GaGeIrMoO11Sc2 (P-1) by ML-r2SCAN -> longitudinal sound speed 7.24 km/s